Estimates for ideal, clean interfaces

cubic C(111)/Sm2O2S(0001) interface; ML-r2SCAN+rVV10; interface separation energy: 2.25 J/m2
V3B2(110)/TiNiSn(110) interface; ML-r2SCAN+rVV10 (remark: this method failed a lab check: work of separation); interface separation energy: 4.56 J/m2
Ag(111)/ZrSi(111) stack; ML-r2SCAN+rVV10 (remark: this method has passed no lab check, and failed one on pairs that react); work of interfacial separation per unit area: 2.21 J/m2
P63/mmc Ti2GaC(0001) on Pbca HfO2(010); ML-r2SCAN+rVV10 (remark: this method failed a lab check: work of separation); interface separation energy: 3.34 J/m2
TiGa3(001)/Al(100) interface; ML-r2SCAN+rVV10; interface separation energy: 2.76 J/m2
AgScO2(01-12)/SnO2(110) interface; ML-r2SCAN+rVV10; interface separation energy: 1.87 J/m2
Tc(0001)/ZrN(100) interface; ML-r2SCAN+rVV10; interface separation energy: 3.13 J/m2
Cmcm VB(111) on Fm-3m MgO(100); ML-r2SCAN+rVV10 (remark: this method failed a lab check: work of separation); interface separation energy: 0.8 J/m2
Ni3Si(100)/BaSrTi2O6(110) [perovskite (100)] interface; ML-r2SCAN+rVV10 (remark: this method failed a lab check: work of separation); interface separation energy: 2.47 J/m2
Nb3Sn(110)/rhombohedral Ga2O3(01-12) interface; ML-r2SCAN+rVV10 (remark: this method failed a lab check: work of separation); interface separation energy: 3.29 J/m2
NiAl(110)/Sr-terminated SrSnO3(010) stack; ML-r2SCAN+rVV10 (remark: this method failed a lab check: a work of adhesion's change between two substrates); work of interfacial separation per unit area: 1.13 J/m2
In(001)/Y4C5(110) interface; ML-r2SCAN+rVV10; interface separation energy: 1.44 J/m2
Ni3Sn4(100)/Ag3Sn(100) interface; ML-r2SCAN+rVV10; interface separation energy: 2.1 J/m2
MnPt(101)/Ag2O(110) interface; ML-r2SCAN+rVV10 (remark: this method failed a lab check: work of separation); interface separation energy: 2.61 J/m2
Pnnm Pd2B(010) on I41/a HfGeO4(001); ML-r2SCAN+rVV10 (remark: this method failed a lab check: work of separation); interface separation energy: 0.91 J/m2
Ir(111)/NbIr(101) interface; ML-r2SCAN+rVV10; interface separation energy: 5.18 J/m2
MgRh2O4(110)/BaZrO3(110) interface; ML-r2SCAN+rVV10; interface separation energy: 2.98 J/m2
V8N(110)/LaRh(001) interface; ML-r2SCAN+rVV10; interface separation energy: 3.2 J/m2
InGaAs2(001) [zincblende (100)]/ZnCr2O4(100) interface; ML-r2SCAN+rVV10; interface separation energy: 1.61 J/m2
Fe(110)/TeO2(100) interface; ML-r2SCAN+rVV10 (remark: this method failed a lab check: work of separation); interface separation energy: 1.45 J/m2
TiNb3O6(10-11)/Zn2V2O7(021) interface; ML-r2SCAN+rVV10; interface separation energy: 1.71 J/m2
Nb2AlC(10-10)/Tm(0001) interface; ML-r2SCAN+rVV10; interface separation energy: 2.79 J/m2
TiTe2(0001)/Ru2Si(001) interface; ML-r2SCAN+rVV10; interface separation energy: 1.27 J/m2
Mo(100)/CaS(100) interface; ML-r2SCAN+rVV10 (remark: this method failed a lab check: work of separation); interface separation energy: 1.45 J/m2
BaNbO3(111)/BaF2(111) interface; ML-r2SCAN+rVV10 (remark: this method failed a lab check: work of separation); interface separation energy: 0.68 J/m2
MoN(11-20)/BaMg2P2(0001) interface; ML-r2SCAN+rVV10 (remark: this method failed a lab check: work of separation); interface separation energy: 2.1 J/m2
KMgF3(110)/Ga2Se3(010) interface; ML-r2SCAN+rVV10; interface separation energy: 0.65 J/m2
PtSn(10-10)/IrSi(101) interface; ML-r2SCAN+rVV10; interface separation energy: 2.16 J/m2
MnAs(10-10)/TiO2(101) [P42/mnm] interface; ML-r2SCAN+rVV10 (remark: this method failed a lab check: work of separation); interface separation energy: 0.54 J/m2
V(111)/cubic ZrO2(111) interface; ML-r2SCAN+rVV10 (remark: this method failed a lab check: work of separation); interface separation energy: 2.17 J/m2
I4/m Zr5Te4(100) on P4/nmm ZrSiS(001); ML-r2SCAN+rVV10; interface separation energy: 0.42 J/m2
Pt2Ge(10-10)/AgSbF6(100) interface; ML-r2SCAN+rVV10 (remark: this method failed a lab check: work of separation); interface separation energy: 0.95 J/m2